Machine-learning estimates, not calculations

monoclinic ZrO2 [P21/c], complex of a C_Zr substitution and a fluorine interstitial / ML-estimated HSE06 / neutral complex dissociation energy 1.1 eV
diamond (C), 1NN complex of the Al-on-C substitution with the Cr interstitial / ML-estimated HSE06 / complex binding energy for total charge 0 1.91 eV
silicon, Ag on the Si site next to a Si_i interstitial / ML-predicted HSE06 / binding energy when E_F lies at mid-gap 3.01 eV
HfZrO4 [Pc], As on Hf's site next to Re on Hf's site, an ordered alloy / ML-estimated HSE06 / binding energy (positive if they attract) (Fermi level at mid-gap) 0.16 eV